Estimates for ideal, clean interfaces

| crystal | method | remark | W_sep [J m⁻²] |
|---|---|---|---|
| Rh (111) coating on TiAl-terminated Ti3AlC (111) | surrogate r2SCAN+rVV10 | this method has passed no lab check, and failed one on pairs that react | 5.83 |
| P2/c ZnWO4(010) on F-43m AlSb(110) | surrogate r2SCAN+rVV10 | - | 0.31 |
| Pm-3m MgAg (100) deposited on R-3 Y6WO12 (01-12) | surrogate r2SCAN+rVV10 | this method failed a lab check: work of separation | 1.04 |
| R32 Ni3S2 (10-11) deposited on Fm-3m Pt (100) | surrogate r2SCAN+rVV10 | - | 2.81 |
| P6_3/mmc ScTe (10-10) deposited on Fm-3m Al (110) | surrogate r2SCAN+rVV10 | - | 0.51 |
| Cc Cu2GeSe3 (010) deposited on Pnma CaTiO3 (001) | surrogate r2SCAN+rVV10 | - | 0.91 |
| I4/mmm In (110) deposited on R-3m NaLuS2 (10-14) | surrogate r2SCAN+rVV10 | this method failed a lab check: work of separation | 0.46 |
| Pm-3m ScPt (111) deposited on Fm-3m Co2FeAl (100) | surrogate r2SCAN+rVV10 | - | 3.51 |
| P-6m2 WN (10-10) deposited on F-43m ZnSe (100) | surrogate r2SCAN+rVV10 | this method failed a lab check: work of separation | 0.61 |
| I-42m Cu2ZnGeS4 (110) deposited on F-43m BN (110) | surrogate r2SCAN+rVV10 | - | 0.64 |
| CuZn (110) coating on Mo2B (101) | surrogate r2SCAN+rVV10 | this method has passed no lab check, and failed one on pairs that react | 3.5 |
| Cd (0001) coating on IrO2 (101) | surrogate r2SCAN+rVV10 | this method has passed no lab check, and failed one on pairs that react | 1.7 |
| Cmc21 BaMgF4(010) on R-3c AlF3(10-14) | surrogate r2SCAN+rVV10 | - | 0.88 |
| P-6m2 NbN (10-10) deposited on Pnnm PtO2 (010) | surrogate r2SCAN+rVV10 | this method failed a lab check: work of separation | 1.85 |
| Pnma SrY2O4 (001) deposited on P2_1/c HfO2 (10-1) | surrogate r2SCAN+rVV10 | - | 1.61 |
| Zn (0001) coating on ZrO2-terminated BaZrO3 (001) | surrogate r2SCAN+rVV10 | this method failed a lab check: a work of adhesion's change between two substrates | 0.74 |
| Fm-3m Fe3Al (100) deposited on P2_1/c Ca3WO6 (001) | surrogate r2SCAN+rVV10 | this method failed a lab check: work of separation | 2.11 |
| P-31m Ta2N(0001) on P63/mmc Be(0001) | surrogate r2SCAN+rVV10 | - | 4.72 |
| Pm-3m SrTl (100) deposited on P4/nmm SrHBr (001) | surrogate r2SCAN+rVV10 | this method failed a lab check: work of separation | 0.41 |
| R-3c LaAlO3 (11-20) deposited on I4/mmm Ba4Sb2O (001) | surrogate r2SCAN+rVV10 | - | 0.9 |
| I4/mcm RbN3 (112) deposited on C2/m Al2O3 (100) | surrogate r2SCAN+rVV10 | - | 0.65 |
| Pnma TiSi (210) deposited on I-42m Zr3GeO8 (001) | surrogate r2SCAN+rVV10 | this method failed a lab check: work of separation | 1.9 |
| Pm-3m ZrRh3 (100) deposited on Cmc2_1 Ca3Ti2O7 (100) | surrogate r2SCAN+rVV10 | this method failed a lab check: work of separation | 2.34 |
| Fm-3m NbC (100) deposited on C2/c Cu6Sn5 (110) | surrogate r2SCAN+rVV10 | - | 1.59 |
| Fddd TiSi2 (010) deposited on Cmc2_1 Ag5SbS4 (110) | surrogate r2SCAN+rVV10 | this method failed a lab check: work of separation | 1.64 |
| Fm-3m Cu (100) deposited on I4/mmm Pa (101) | surrogate r2SCAN+rVV10 | - | 3.46 |
| Pm-3m TmMg(100) on P4mm BaTiO3(100) | surrogate r2SCAN+rVV10 | this method failed a lab check: work of separation | 3.21 |
| I41/a BaAu2O4(100) on Pmn21 Cu3PSe4(110) | surrogate r2SCAN+rVV10 | - | 1.36 |
| P6_3/mmc Tm (10-10) deposited on P4/mmm Ba2Nb5O9 (001) | surrogate r2SCAN+rVV10 | - | 2.77 |
| Cmcm NbB (010) deposited on Im-3m W (110) | surrogate r2SCAN+rVV10 | - | 5.12 |
| R-3m CsICl2 (10-11) deposited on Fm-3m ZrO2 (110) | surrogate r2SCAN+rVV10 | - | 0.92 |
| Y (0001) coating on Pd2Si (0001) | surrogate r2SCAN+rVV10 | this method has passed no lab check, and failed one on pairs that react | 3.52 |